{"formula": "Y2WO6", "sg": "C2/c, No. 15", "case": "Y–W exchange defect, charge: 0", "xc": "ML-r2SCAN", "close anti-site pair energy [eV]": 2.9}
{"formula": "InSb(As2O7)2", "sg": "Pna21", "case": "In and Sb on each other's sites, charge: 0", "xc": "ML-r2SCAN", "close anti-site pair energy [eV]": 1.2}
{"formula": "V10In2Ga3As2N3", "sg": "P-42m, No. 111", "case": "Ga–V exchange defect, charge: 0", "xc": "ML-r2SCAN", "close anti-site pair energy [eV]": 1.9}
{"formula": "ZnZrO3", "sg": "R3c, No. 161", "case": "Zr–Zn exchange defect, charge: 0", "xc": "ML-r2SCAN", "close anti-site pair energy [eV]": 0.4}
{"formula": "LaSiO4", "sg": "C2/c, No. 15", "case": "Si–La exchange defect, charge: 0", "xc": "ML-r2SCAN", "close anti-site pair energy [eV]": 5.9}
{"formula": "Sr2Bi2O2Se3", "sg": "C2/m, No. 12", "case": "Bi–Sr exchange defect, charge: 0", "xc": "ML-r2SCAN+rVV10", "close anti-site pair energy [eV]": 0.6}
{"formula": "ZrS", "sg": "P-6m2, No. 187", "case": "S–Zr exchange defect, charge: 0", "xc": "ML-r2SCAN", "close anti-site pair energy [eV]": 8.9}
{"formula": "CoAsF6", "sg": "Fm-3m", "case": "Co and As on each other's sites, charge: 0", "xc": "ML-r2SCAN+U", "close anti-site pair energy [eV]": 1.3}
{"formula": "HgZn2Se3", "sg": "Fdd2, No. 43", "case": "Hg–Zn exchange defect, charge: 0", "xc": "ML-r2SCAN", "close anti-site pair energy [eV]": 0.1}
{"formula": "W4AlLa6", "sg": "Cmmm, No. 65", "case": "Al–W exchange defect, charge: 0", "xc": "ML-r2SCAN", "close anti-site pair energy [eV]": 0.5}
{"formula": "AgGaO2", "sg": "Pmc21, No. 26", "case": "Ga–Ag exchange defect, charge: 0", "xc": "ML-r2SCAN", "close anti-site pair energy [eV]": 2.6}
{"formula": "SnTa2O", "sg": "Cmmm, No. 65", "case": "Ta–Sn exchange defect, charge: 0", "xc": "ML-r2SCAN", "close anti-site pair energy [eV]": 2.8}